At the ML-hybrid DFT (HSE06) level, a manganese-for-zirconium substitution in SrZr(PO<sub>4</sub>)<sub>2</sub> in P-1, no. 2 (remark: further charges may be stable) shows an ε(0/-) − E<sub>v</sub> of 1.81 eV. At the ML-HSE06+SOC level, the Zn<sub>0.0625</sub>Mg<sub>0.9375</sub>S<sub>0.6875</sub>Se<sub>0.3125</sub>/In<sub>0.3125</sub>Ga<sub>0.6875</sub>As<sub>0.1875</sub>Sb<sub>0.8125</sub> heterojunction, (001) orientation, at the in-plane lattice constant of GaAs (remark: this method failed a lab check) shows a barrier height for electrons going from Zn<sub>0.0625</sub>Mg<sub>0.9375</sub>S<sub>0.6875</sub>Se<sub>0.3125</sub> to In<sub>0.3125</sub>Ga<sub>0.6875</sub>As<sub>0.1875</sub>Sb<sub>0.8125</sub> of -0.50 eV.